# Values estimated by a neural network for materials that may not exist

LiBe6Cd2Re4Ag3O24 (Fm-3m); ML-r²SCAN; hole effective mass mp* 6.0 m_0
Fm-3m Pt(111) on Ima2 Ba2In2O5(100); ML-r²SCAN+rVV10 (remark: this method failed a lab check); ideal work of separation 2.08 J/m^2
SrPd2Sn2 (I4/mmm), (001) surface; ML-r²SCAN; WF 2.30 eV
AgNiSe2 (R-3m); ML-r²SCAN+rVV10, quasi-harmonic to first order; mean linear thermal expansion coefficient at 300 K from r2SCAN 15.7 10⁻⁶/K
Zn3PN (Pm-3m), (100) surface; ML-r²SCAN; surface energy per unit area 0.64 J/m^2
SrAuW2 (P4/nmm), (111) surface; ML-r²SCAN+rVV10; WF 3.33 eV
Pb2SeO6 (P-31c); ML-r²SCAN; formation enthalpy -0.91 eV/atom
Ti4Mn2ZnCu6Si (Imm2); ML-r²SCAN; estimated band gap 0.00 eV